A fitted model's guesses for real and hypothetical materials (not calculations).

ML-r2SCAN+rVV10 run on MgSSb₄ (space group Cmmm) finished: reflectivity (550 nm) = 59.6 %